barium gallium nitride (Ba₆Ga₅N) (R3̄c), (011̄5)-oriented surface
functional: ML-r²SCAN
surface energy: 0.53 J/m2

a-LaSiTaOx (La:Si:Ta = 61:35:4)
functional: ML-r²SCAN
remark: a learned potential made the glass
predicted gap with tail states: 4.36 eV

tantalum vanadium oxide (Ta₂V₄O₉) (C2/c), Oᵢ center
functional: ML-HSE06
remark: further charges may be stable
transition level above valence band (+1/0): 0.23 eV

Bi₃O₁₄Sb₃Sr₂ (R3̄m), (011̄2)-oriented surface, from the bulk band edges
functional: ML-r2SCAN+U
ionization energy: 5.41 eV

La₂MnO₂Se₂ (P4̄m2)
functional: ML-r²SCAN
hole mass: 2.14 m_e

Y₂W₃O₁₂ (yttrium tungstate) (P2₁3)
functional: ML-r2SCANh
energy of formation: -2.85 eV/atom

rhombohedral CuAlO₂(011̄2) on cubic GeTe(100)
functional: ML-r2SCAN+rVV10 with HSE06 band edges
valence offset (film less substrate): -1.46 eV

orthorhombic InS(010) on cuprite Cu₂O(111), lattice match 2
functional: ML-r2SCAN+rVV10 with HSE06 band edges
valence offset (film less substrate): -0.33 eV

orthorhombic Si₂CN₄(100) with a tetragonal AlGaAs₂(100) [zincblende (110)] overlayer
functional: ML-r2SCAN+rVV10
remark: this method failed a lab check
work of separation: 1.05 J/m²

manganese indium bromide (MnInBr₃) (Pnma)
functional: ML-r2SCAN+U
hole mass: 1.34 m_e

K3RbCa2Sb3 (R-3m)
functional: ML-GW (G0W0 from r2SCAN)
predicted band gap: 1.25 eV

Hf₂TaZn₆ intermetallic (P6/mmm)
functional: ML-r²SCAN
bulk modulus: 135 GPa

Mg₀.₆La₀.₄O₁.₂–InAlAs₂ interface
functional: ML-r2SCAN with hybrid band edges
remark: a learned potential made the glass; this method failed a lab check
electron barrier: 1.72 eV

In₀.₃₁₂₅Ga₀.₆₈₇₅As₀.₀₆₂₅Sb₀.₉₃₇₅/CdTe₀.₃₁₂₅S₀.₆₈₇₅ heterojunction grown on GaSb(001)
functional: ML-HSE06 with spin–orbit coupling
remark: this method failed a lab check
hole barrier from the first layer into the second: 1.24 eV

Y₂CuSn₆ intermetallic (Cmmm)
functional: ML-r²SCAN
plasma frequency: 4.56 eV

Sc₃Zn₃Al intermetallic (Imm2)
functional: ML-r²SCAN
energy of formation: -0.39 eV/atom